| formula | space group | method | remark | result |
|---|---|---|---|---|
| AgRhSb2 | Pmma | ML-HSE06 hybrid DFT | - | estimated band gap 0.00 eV |
| Mn2V3Ru4 | P-3m1, #164 | ML-r2SCAN meta-GGA | - | energy of formation -0.27 eV/atom |
| monolayer GaTe supported on Re(10-10) | - | ML-r2SCAN+rVV10 | - | unrelaxed work of separation 1.98 J/m² |
| BaB2Se6(001) with an AlGaAs2(001) [zincblende (100)] overlayer | - | ML-r2SCAN+rVV10 | this method failed a lab check | work of separation 0.34 J/m² |